Approximate values: calculated results with some random noise added.

Using approximate r2SCAN+rVV10 with HSE06 band edges, we find that the hole barrier from the lower sheet into the upper for a PtSe<sub>2</sub>/BiClTe van der Waals heterostructure (remark: this method failed a lab check: barrier for holes) is about -0.2 eV.
As for the Ta–Y complex (TaHf–YHf) in ferroelectric orthorhombic hafnia (remark: some electrons of Ta_Hf–Y_Hf(-3) may be the host's own), the transition level above valence band (-1/-3) with approximate r²SCAN comes out at about 4.72 eV.
For a SnS<sub>2</sub>/CdPSe<sub>3</sub> van der Waals heterostructure (remark: this method failed a lab check: barrier for holes), the hole barrier from the lower sheet into the upper expected from approximate r2SCAN+rVV10 with HSE06 band edges is about 1.05 eV.
The table lists the approximate r²SCAN transition level above valence band (+2/+1) for W on Hf's site next to a vacancy of Hf in monoclinic HfO2 (P21/c) (remark: W_Hf–v_Hf(+2) can rearrange into a lower defect; the host may rearrange around W_Hf–v_Hf(+2); a lower state of W_Hf–v_Hf(+2) may be missing; the host may rearrange around W_Hf–v_Hf(+1); W_Hf–v_Hf can rearrange into a lower defect) as -0.04 eV.
Based on approximate HSE, the transition level above valence band (+3/+2) for the N–Si complex (NO–SiIn) in c-indium(III) oxide (remark: the host may rearrange around N_O–Si_In(+2)) is estimated at about 1.7 eV.
The predicted valence offset (film less substrate) for a Si<sub>2</sub>CN<sub>4</sub>(100)/rhombohedral GeTe(11-20) stack, using approximate r2SCAN+rVV10 with HSE06 band edges, is -1.97 eV.
Note that the approximate r²SCAN binding energy (positive if they attract) (Na_Mg(-1) + v_Mg(-2) → Na_Mg–v_Mg(-3)) for the Na–vacancy complex (NaMg–VMg) in cubic magnesium oxide (Fm-3m) is about -0.58 eV.
We consider Hf<sub>2</sub>Cu on top of CdZnTe<sub>2</sub>(001) (remark: this method failed its lab check), for which the approximate r2SCAN with HSE06 band edges electron barrier is about 0.3 eV.
Next is O_As at the Al<sub>0.5</sub>Ga<sub>0.5</sub>As/GaAs(001) interface (1.56·10¹⁴ at./cm²), where approximate HSE puts the segregation energy (from the interior of Al0.5Ga0.5As) at -0.06 eV.
Within approximate HSE06+SOC, the hole barrier from the first layer into the second for CdSe/MgS0.9375Se0.0625 on InP(001) comes to about 1.24 eV.
For the Ge/Si(001) heterojunction with Zn on an interfacial Ge or Si site (1.69·10¹⁴ at./cm²), the approximate r²SCAN segregation energy (from the interior of Si) is -0.82 eV.
Within the approximate r²SCAN approximation, the lowest energy found relative to the nearest pair (charge -3, 4.47 Å apart) for the N–Sr complex (NO–SrHf) in ferroelectric orthorhombic hafnia takes the value about -0.50 eV.
The approximate r²SCAN prediction for the segregation energy (from the interior of Si) of the Ge/Si(110) heterojunction with Be on an interfacial Ge or Si site (0.8·10¹⁴ at./cm²) is about -1.21 eV.
Method: approximate dielectric-dependent hybrid+SOC; property: hole barrier from the first layer into the second; structure: the interface of Sr<sub>0.5</sub>Pb<sub>0.5</sub>ZrO<sub>3</sub> with SrHfO<sub>3</sub>, coherently strained to (001)-oriented LaScO<sub>3</sub>; value: about 1.38 eV.
We report the approximate r²SCAN metastable transition level above valence band (+1/0) for interstitial H in HfO2 (Pca21) as about 4.7 eV.
